Estimated by a model fitted to DFT

R-3m Sb2Te3(0001) on R-3m RbLaO2(0001) by ML-r2SCAN+rVV10 => work of separation 0.31 J m-2
CsCl-type SmRh(100) deposited on anti-ThCr2Si2-type Gd2BiO2(101) by ML-r2SCAN+rVV10 => work of separation 2.11 J m-2
niobium monoxide-type NbO(110)–Rh(001) interface by ML-r2SCAN+rVV10 (remark: this method has passed no lab check, and failed one on pairs that react) => work of separation 4.06 J m-2
Fd-3m ZrMo2(111) on Fm-3m Ag(111) by ML-r2SCAN+rVV10 => work of separation 3.03 J m-2
trigonal PtSe2(0001) deposited on cubic TiW(111) [bcc (111)] by ML-r2SCAN+rVV10 => work of separation 3.46 J m-2
cubic Li3Sb(110) deposited on tetragonal MnF2(100) by ML-r2SCAN+rVV10 => work of separation 1.3 J m-2
rhombohedral RbDyS2(0001) deposited on trigonal MgBe2N2(0001) by ML-r2SCAN+rVV10 => work of separation 0.21 J m-2
fcc Pb(110) deposited on orthorhombic Ti3B4(001) by ML-r2SCAN+rVV10 => work of separation 2.06 J m-2
orthorhombic V6Si5(110) deposited on L10 NbIr(101) by ML-r2SCAN+rVV10 => work of separation 4.37 J m-2
hexagonal SrPd5(0001) deposited on rhombohedral Bi(0001) by ML-r2SCAN+rVV10 => work of separation 2.03 J m-2
Pnma PdSi(011) on Fm-3m LuS(100) by ML-r2SCAN+rVV10 => work of separation 1.93 J m-2
hexagonal TaB2(10-12) deposited on orthorhombic Nb2C(100) by ML-r2SCAN+rVV10 => work of separation 3.89 J m-2